- ML BiOI contacted by 1T-TaS₂: ML-r²SCAN+rVV10 work of separation without relaxation 0.25 J m⁻²
- MgO₈ThV₂(112̄) surface (space group Pc), from the bulk band edges: ML-HSE06 ionization potential 8.91 eV
- ML WSe₂ contacted by Au (111): ML-r²SCAN+rVV10 work of separation without relaxation 0.62 J m⁻²
- a-B₆₂P₁₇Si₂₁: ML-r2SCAN (remark: a learned potential made the glass) density ρ 4.24 g cm⁻³
- CaCd₂O₆Te (space group P2₁/c): ML-r2SCAN ε_∞ (r2SCAN) 3.99
- CrF₆MgTl(310) surface (space group Ima2), from the bulk band edges: ML-HSE06 ionization potential 7.99 eV
- Co₂P(101̄2) surface (space group P6̄): ML-r²SCAN+rVV10 γ_surf 2.17 J m⁻²
- interface between NiOs and amorphous ZrO₂: ML-r2SCAN (remark: a learned potential made the glass) ideal work of separation with unrelaxed surfaces 2.13 J m⁻²
- Ba₇Cu₂Ge₂P₆ (space group Pmc2₁): ML-HSE06 predicted electronic band gap 0.14 eV
- N dissolved in Cu at 500 K: ML-r2SCAN ΔG_seg at grain boundaries -0.64 eV
- Si₀.₅₃₁₂₅Ge₀.₄₆₈₇₅/MgS₀.₈₁₂₅Se₀.₁₈₇₅ on GaAs(110): ML-HSE06 + spin-orbit coupling (remark: this method failed a lab check) CBO (MgS₀.₈₁₂₅Se₀.₁₈₇₅ relative to Si₀.₅₃₁₂₅Ge₀.₄₆₈₇₅) 0.48 eV
- Al₂O₄Zn (space group Fd3̄m): ML-r2SCAN lattice contribution to the thermal conductivity at 300 K (directional average, single isotope per element, r2SCAN + BTE) 30.4 W/(m K)
- Sr₃SiO₅ (101)/CeO₂ (111): ML-r²SCAN+rVV10 (remark: this method failed a lab check) work of separation W_sep 1.40 J m⁻²
- MgZn7Se8 (space group F-43m): ML-r²SCAN+rVV10 formation enthalpy -0.90 eV per atom
- ScB2 on Si(111), with segregated Sn: ML-r²SCAN with HSE06 band edges (remark: this method failed a lab check) n-type Schottky barrier height 0.35 eV
- Er₅Si₃/GaN (0001̄) contact: ML-r²SCAN with HSE06 band edges (remark: this method failed a lab check; 4f levels left out) n-type Schottky barrier height 0.54 eV
- NbRh₅Zr₆ (space group Immm): ML-r2SCAN compression modulus 168 GPa
- TaNi on amorphous HfO2: ML-r2SCAN (remark: a learned potential made the glass) ideal work of separation with unrelaxed surfaces 3.02 J m⁻²
- a-Al₀.₅₂Hf₀.₂₇Y₀.₂₁O₁.₆₃₅: ML-r²SCAN+rVV10 (remark: a learned potential made the glass) E_form -3.52 eV per atom
- Mg₂Si (110) contacted by Ta₅B₆ (010): ML-r²SCAN+rVV10 with HSE06 band edges (remark: this method failed a lab check) n-type Schottky barrier height 0.01 eV
- amorphous Fe58Ga24P18: ML-r2SCAN (remark: a learned potential made the glass) density ρ 7.14 g cm⁻³
- AuCu₃Zn₄(105) surface (space group P4/mmm): an ML model of the study of adsorption in HSE06 (starting from r²SCAN's structures) energy of hydrogen adsorption with the Heyd–Scuseria–Ernzerhof (HSE06) functional -0.09 eV
- amorphous In64Zn22W14 oxide: ML-r²SCAN+rVV10 (remark: a learned potential made the glass) E-modulus 95 GPa
- amorphous Ta60Al26Te14 oxide: ML-r²SCAN+rVV10 (remark: a learned potential made the glass) E_form -2.82 eV per atom